Machine-learning estimates, not calculations

[ML-estimated r²SCAN+rVV10] Pnma ZrGe(001) on Fd-3m ZrW2(110): work of separation = 3.18 J/m²
[ML-estimated r²SCAN+rVV10] SrVO₃(110) covered by Pd(111) (remark: this method has passed no lab check, and failed one on pairs that react): work of separation = 1.3 J/m²
[ML-estimated r²SCAN+rVV10] P6/mmm YCo₅(11-21)/Pnma Cr₃C₂(001) interface: work of separation = 4.1 J/m²
[ML-estimated r²SCAN+rVV10] P6₂22 CrSi₂(10-10)/Fm-3m SrSe(100) interface: work of separation = 1.01 J/m²
[ML-estimated r²SCAN+rVV10] R-3m B6P(01-12) on I41/amd BaCu2O2(100): work of separation = 2.51 J/m²
[ML-estimated r²SCAN+rVV10] R-3m ScAlCO(01-12)/Pmc2₁ AlGaN₂(010) [wurtzite (10-10)] interface: work of separation = 1.61 J/m²
[ML-estimated r²SCAN+rVV10] C54-structured TiSi₂(111) covered by Ca(001) (remark: this method has passed no lab check, and failed one on pairs that react): work of separation = 1.99 J/m²
[ML-estimated r²SCAN+rVV10] P-3m1 Ta2C(10-10) on I41/amd YPO4(110) (remark: this method failed a lab check: work of separation): work of separation = 1.94 J/m²
[ML-estimated r²SCAN+rVV10] I4/mmm Ba₂ZrO₄(001)/P4/nmm BiOI(001) interface: work of separation = 0.35 J/m²
[ML-estimated r²SCAN+rVV10] P6₃/mmc TlInS₂(10-10)/Fd-3m MgSc₂S₄(100) interface: work of separation = 0.63 J/m²
[ML-estimated r²SCAN+rVV10] I4/m Ti₅Se₄(100)/C2/m Nb₂Se(100) interface: work of separation = 1.66 J/m²
[ML-estimated r²SCAN+rVV10] P-6m2 WC(10-10)/I4/mcm RbN₃(112) interface (remark: this method failed a lab check: work of separation): work of separation = 0.67 J/m²
[ML-estimated r²SCAN+rVV10] P-3m1 ZrS2(0001) on R-3m GeSb2Te4(0001): work of separation = 0.27 J/m²
[ML-estimated r²SCAN+rVV10] baddeleyite-structured ZrO₂(111) covered by Ba(110) (remark: this method failed a lab check: a work of adhesion's change between two substrates): work of separation = 0.96 J/m²
[ML-estimated r²SCAN+rVV10] P6₃/mmc La(0001)/R-3m Ba₃V₂O₈(0001) interface (remark: this method failed a lab check: work of separation): work of separation = 0.75 J/m²
[ML-estimated r²SCAN+rVV10] Fd-3m HfW₂(111)/R-3c Ni₃C(10-14) interface: work of separation = 5.58 J/m²